ML-r2SCAN+rVV10 with HSE06 band edges predicts that iridium oxide (100) on indium phosphate (011) (remark: this method failed a lab check) has a hole barrier of 2.66 eV.
ML-r2SCAN+U gives monoclinic MnInAlSe4 (C2/m) a Young's modulus of 43.6 GPa.